zinc metatitanate (space group R3̄, no. 148), O-site Cl (Cl_{O}) | ML-HSE06 (remark: further charges may be stable) | (+1/0) donor level above the valence band: 3.87 eV
La3Hf on amorphous HfO2 | ML-r2SCAN (remark: a learned potential made the glass) | W_sep (unrelaxed): 3.17 J m-2
amorphous Si56Ca16B16P12 oxide | ML-r²SCAN with HSE06's shift (remark: a learned potential made the glass; this method failed a lab check) | estimated band gap energy by the Tauc method: 7.20 eV
NaSbO₃/La₀.₅Bi₀.₅AlO₃ interface on a (001) LaAlO₃ substrate | an ML model of a dielectric-dependent hybrid+SOC (remark: this method failed a lab check) | valence band offset E_v(NaSbO₃) − E_v(La₀.₅Bi₀.₅AlO₃): -1.25 eV